- NiAu6Zn in P4/mmm: ML-DFT-r2SCAN mean vibrational frequency 99 cm-1
- BaLaCuO2(AlO3) in P4bm: ML-DFT-r2SCAN mean vibrational frequency 315 cm-1
- Ge2NbO6 in P-1: ML-DFT-r2SCAN mean vibrational frequency 394 cm-1
- C2H9NO6P2 in P-1: ML-DFT-r2SCAN mean vibrational frequency 1109 cm-1
- MgHfN2 in Pnma: ML-DFT-r2SCAN mean vibrational frequency 385 cm-1
- Ca2Ga2S5 in Pbca: ML-DFT-r2SCAN mean vibrational frequency 209 cm-1
- Fr2ZnP2 in Cmcm: ML-r2SCAN+rVV10 mean vibrational frequency 140 cm-1
- ZnNiSi4 in P4/mmm: ML-DFT-r2SCAN mean vibrational frequency 265 cm-1